A machine-learned model estimated all of the following values to approximate the stated functional; they are not calculations or measurements. Some random noise has been added.

For Mo on the Ga sublattice paired with an interstitial W atom at nearest-neighbour distance in GaSb (F-43m), we find the ML-HSE06 association energy (energy released on pairing, with all species neutral) to be 1.9 eV.
ML-r2SCAN predicts the segregation energy for the Y3Ge5 (AlB2 type with ordered vacancies)/Si(111) heterointerface hosting Ga at a site normally held by Si (remark: an idealized interface) to be -0.9 eV.
Using ML-HSE06, we find that the interstitial binding energy (relative to the existing neutral cluster and a distant neutral interstitial, positive if bound) for a cluster of one Zn substituted next to a vacancy in germanium after capturing Zr at an interstitial site is 3.0 eV.
Going by ML-HSE06, the pairwise binding energy for a defect pair in θ-Al2O3 with the Ti interstitial next to substitutional C on the Al site (remark: all defects neutral) should be about 5.1 eV.
Turning to SiGe, ordered as zinc blende (the real alloy is random) containing substitutional Pt on the Si site and Zn substituting for Si as nearest neighbours, the ML-HSE06 pair binding strength (energy by which the neutral pair lies below its separate neutral constituents) amounts to about 0.23 eV.
For Au(001) on Fe2P-type Pd2Si(0001) with P at a dose of 9.2e14 cm^-2 between them (remark: this method has passed no lab check, and failed one on pairs that react), ML-r2SCAN+rVV10 gives the relaxed adhesion energy (work per area to split the interface, minimized over which surface keeps the impurity) as about 1.6 J/m².
ML-r2SCAN+rVV10 work of separation (relaxed, with the impurity staying on whichever surface gives the lower energy) for Au(111) on TiSi2(010) (C49 structure) with Ti at 2/3 monolayer coverage between them (remark: this method has passed no lab check, and failed one on pairs that react): 3.7 J/m2.
The short answer is that the ML-HSE06 binding energy (cost of moving the two defects far apart, all species neutral) for α-quartz SiO2 containing interstitial Cr and Sn at a site normally held by Si as nearest neighbours is about 1.5 eV.
We consider a layer of Pt(111) on a substrate of delafossite-type PtCoO2(01-12) with Cl at an areal density of 3.9 nm^-2 sandwiched between them (remark: this method has passed no lab check, and failed one on pairs that react), for which the ML-r2SCAN+rVV10 relaxed separation work (lower of the values for leaving the impurity on the film or on the substrate) is 0.8 J/m2.
What does ML-r2SCAN give for the segregation energy (energy change on moving the dopant from inside the semiconductor to its most stable interface site) of one Mo atom in an interstitial position where ScRh3 (relaxed from COD 2310176) meets Si(001) (remark: an idealized interface)? -2.81 eV.
The table lists the ML-HSE06 neutral binding energy (referenced to the two isolated neutral defects, positive if pairing is favoured) for a pair of adjacent defects in HfO2 (Pca21) comprising the Te-on-O substitution and the Zr_i defect as 0.9 eV.
Turning to a single B interstitial in the interfacial region of V2C (relaxed from COD 1533881)/Si(001) (remark: an idealized interface), the ML-r2SCAN dopant segregation energy (best interface site relative to the semiconductor interior, negative if the interface is preferred) amounts to -3.49 eV.
Checked the ML-r2SCAN dopant segregation energy (positive if the dopant prefers the semiconductor interior to every interface site) for a single Si atom replacing Ge at the NiB/Ge(110) interface (remark: an idealized interface) and got -0.58 eV.
For the interfacial segregation energy (energy at the preferred interface site, taking the semiconductor interior as zero) for the Cl_i defect at the Ga/Si(110) interface (remark: an idealized interface), the ML-r2SCAN value is about -2.0 eV.
